Read every value below as a machine-learned estimate of what the stated method would give, not as a calculation or measurement. Some random noise has been added.

Using surrogate HSE06, we find that the pairing energy (isolated neutral defects minus neutral pair, positive if bound) for the nearest-neighbour pair of an extra Cr atom between lattice sites and a vacancy left by a missing La atom in La2O3 (P-3m1) is 7.15 eV.
When a single B interstitial and substitutional Ba on the La site in adjacent positions in the rhombohedral LaAlO3 lattice (remark: all defects neutral) is treated with surrogate HSE06, the binding energy is 5.16 eV.
For a system consisting of a complex of one Pt atom in an interstitial position and Sb on the N sublattice at nearest-neighbour separation in orthorhombic Si2N2O, the surrogate HSE06 binding energy (energy released when two neutral defects form a neutral pair) is 1.8 eV.
Modelling a pair of adjacent defects in AlAs (F-43m) comprising a vacancy left by a missing Al atom and one Be atom in place of a host Al atom (remark: all defects neutral) with surrogate HSE06, one finds that the defect-pair binding energy is 0.5 eV.
Surrogate HSE06 puts the defect binding energy (pair and separate parts all uncharged, positive means bound) for the C_P substitutional defect and an extra Ru atom between lattice sites in adjacent positions in the GaP (F-43m) lattice at 1.5 eV.
At the surrogate HSE06 level, the neutral-pair binding energy (positive when the pair is more stable than its separate neutral parts) for a complex of the C adatom and substitutional O on the Mo site at nearest-neighbour separation in monolayer MoTe2 is 1.4 eV.
Method: surrogate HSE06; property: pairwise binding energy; structure: the N adatom as a nearest neighbour of one Te atom in place of a host S atom in monolayer MoS2 (remark: all defects neutral); value: about -0.45 eV.
Q: What is the surrogate HSE06 binding energy for a defect pair in zinc-blende GaAs with substitutional Ag on the Ga site next to a single As vacancy (remark: all defects neutral)? A: 2.10 eV.
With exchange and correlation described by surrogate HSE06, the neutral binding energy (referenced to the two isolated neutral defects, positive if pairing is favoured) for a complex of Ag occupying one Cu site and a single P atom replacing O at nearest-neighbour separation in Cu2O (Pn-3m) is about 0.2 eV.
The defect binding energy (pair and separate parts all uncharged, positive means bound) that surrogate HSE06 assigns to Cr occupying one In site immediately neighbouring interstitial Mo in In0.5Ga0.5As, with In and Ga in alternate (001) planes (the real alloy is mostly random) is 1.8 eV.
Q: What is the surrogate HSE06 pairing energy (isolated neutral defects minus neutral pair, positive if bound) for a single As atom replacing W and one F atom in place of a host S atom side by side in bulk 2H-WS2? A: 2.0 eV.
In this work, the binding energy (energy released when two neutral defects form a neutral pair) for Bi on the O sublattice adjacent to B on the Ti sublattice in tetragonal SrTiO3 at the surrogate HSE06 level is about 3.45 eV.
For the nearest-neighbour pair of Sb substituting for Se and the Zr adatom in monolayer WSe2, the neutral complex binding energy expected from surrogate HSE06 is 0.8 eV.
For the nearest-neighbour pair of a single Fe atom replacing Mo and the Mo vacancy in monolayer MoSe2, we find the surrogate HSE06 pairing energy (isolated neutral defects minus neutral pair, positive if bound) to be about 1.25 eV.
The surrogate HSE06 functional places the pair dissociation energy (energy needed to split the neutral pair into isolated neutral defects) for a complex of a single Ag atom replacing Ti and the V_Ti defect at nearest-neighbour separation in rutile TiO2 at -0.78 eV.
